Estimates, from a fitted model

# ML-estimated C11 [GPa]; ML-estimated volume per atom [Å³]; ML-estimated elastic modulus [GPa]; ML-estimated formation enthalpy per atom [eV/atom]
Ar0.8Te0.2 = 15 35 14 -0.22
tin sesquioxide = 76 15.9 68 -1.7
Ni4N0.8Li0.2 = 280 10.4 200 -0.02
NdGe12Rh4 = 190 17.5 120 -0.42
CsLi2Er2F9 = 73 14.5 53 -3.9
HoAsS4 = 80 23 50 -1.0
Fe0.3Ir0.7 = 430 13.6 400 -0.06
BZr = 340 13.5 320 -0.8
ordered K0.5Rb0.5F = 62 21 39 -2.9
AgCl6InRb2 [Fm-3m] = 47 28 28 -1.6
LaRu4In12 [Im-3] = 150 22 120 -0.26
Cs0.7Rb0.3 = 3.6 105 2.0 -0.07
Al7Pd3 = 210 15.9 170 -0.62
thallium hexafluorogermanate = 40 17.1 24 -2.3
H13N4Br = 19 9.6 20 -0.37
Sm2Hf3B2O12 = 300 11.7 200 -3.6
Y2Ni2SiO7 = 280 11.1 210 -2.9
Yb2Zr2S7 = 120 22 90 -2.0
Tb2Zr0.4Ti1.6O7 = 330 12.1 250 -3.7
MgBrF = 100 18.7 59 -2.8